Neural-network predictions for known or invented materials (not simulated directly).

ML-r²SCAN gives amorphous In75La25 oxide (remark: a learned potential made the glass) a low-frequency dielectric constant of 18.2. ML-r²SCAN predicts that PtAlSi in F-43m has an elastic shear modulus of 40.0 GPa. ML-r2SCAN+rVV10 with HSE06 band edges gives Cu<sub>3</sub>TaS<sub>4</sub>(100) grown on Cu<sub>3</sub>NbS<sub>4</sub>(110) a valence band step from the substrate to the film of -0.37 eV. ML-r²SCAN predicts that paired Ni-on-Fe and Fe-on-Ni antisites in iron nickel phosphide (FeNi<sub>3</sub>P<sub>2</sub>) in Ibam (charge: 0) has an energy cost of swapping two nearby atoms of 0.43 eV. ML-r2SCAN with HSE06 band edges predicts that Ca on Sn's site in CaSn4O9 in C2 (in the growth that favours it most) (remark: further charges may be stable) has a ΔH<sub>f</sub> (E<sub>F</sub> = E<sub>VBM</sub> + E<sub>g</sub>/2) of 3.53 eV. ML-r²SCAN gives the Sr-Zn-Ga compound Sr<sub>2</sub>Zn<sub>3</sub>Ga<sub>2</sub> in C2/m a bare plasma frequency ω<sub>pl</sub> of 4.23 eV. ML-r²SCAN gives amorphous Co61B19Mo11Zr9 (remark: a learned potential made the glass) a ρ of 8.36 g/cm3. ML-r2SCAN with HSE06 band edges gives a substitutional N impurity at the O site (N<sub>O</sub>) in Sr<sub>7</sub>Hf(BO<sub>3</sub>)<sub>6</sub> in R-3 (remark: further charges may be stable) a (−/0) defect level above the top of the valence band of 2.32 eV.